Estimates, from a fitted model

For each compound: ML-estimated enthalpy of formation [eV/atom]; ML-estimated room-temperature thermal conductivity [W m⁻¹ K⁻¹]; ML-estimated bulk modulus [gigapascals]; ML-estimated Young's modulus E [GPa]; ML-estimated atomic volume [Å³]
Gd3Ag2PtF15 | -3.1 0.96 68 60 13.7
Co2NiAl | -0.31 84 190 191 11.6
CaBr2O2 | -1.5 1.53 29 33.9 21
HBrO3 | -0.25 1.47 17 28.9 13.0
Sr3Li8HI13 | -1.5 0.66 20 28.1 30
CuI2 (cupric iodide) | -0.23 1.48 18 22.9 32
TeS2 (tellurium disulfide) (No. 135) | 0.00 1.79 17 29.6 26
NbTmO4 | -3.5 2.90 180 173 12.0